C16H10Fe4O12S4 (space group P-1) by ML-HSE => estimated band gap 2.9 eV
As5La6P (space group C2/m, no. 12) by ML-HSE => estimated band gap 0.0 eV
Al4Ni3O9 (space group P-1, no. 2) by ML-HSE => estimated band gap 4.7 eV
O4SeTe7Y8 (space group I4_1/amd, no. 141) by ML-HSE => estimated band gap 1.1 eV
Tm5V3GaSe4S4 (space group P21/m) by ML-HSE (remark: 4f levels left out) => estimated band gap 0.1 eV
Cr11K2Sr2Te19 (space group R-3m, no. 166) by ML-HSE => estimated band gap 0.0 eV
Ba18BiK11O48 (space group P-3, no. 147) by ML-HSE => estimated band gap 3.4 eV
CaTe12Th4Y2 (space group P-1, no. 2) by ML-G0W0 with spin-orbit coupling => estimated band gap 1.9 eV
Cr5CuSn2Se9 (space group Pna21) by ML-HSE => estimated band gap 0.1 eV
Rh3RuSi3Sn2 (space group Cmce, no. 64) by ML-HSE => estimated band gap 0.0 eV
MgNiO2 (space group R-3m, no. 166) by ML-HSE => estimated band gap 5.1 eV
Br4H2Mg3 (space group Fdd2, no. 43) by ML-HSE => estimated band gap 5.5 eV
LiInAl2Se4 (space group I422) by ML-DD-r2SCANH with spin-orbit coupling => estimated band gap 2.3 eV
CdO6PdS (space group P-31c, no. 163) by ML-HSE => estimated band gap 3.2 eV
PtSSe2Ti (space group P4/m, no. 83) by ML-HSE => estimated band gap 0.6 eV
CaVF5 (space group C2/c) by ML-GW (G0W0 from r2SCAN) => estimated band gap 4.4 eV